Surrogate-model predictions

ML-r2SCAN meta-GGA predicts that As migration by the interstitial mechanism in HfO2 (space group P21/c) (monoclinic, charge +1) has a migration barrier of 2.77 eV.